formula; space group; method; reflectivity (550 nm) [%]
Mg4Al7Zn2PdAu6; P-4m2; ML-r2SCAN meta-GGA; 65
FeTi₂N; P6₃/mmc, No. 194; ML-r2SCAN meta-GGA; 52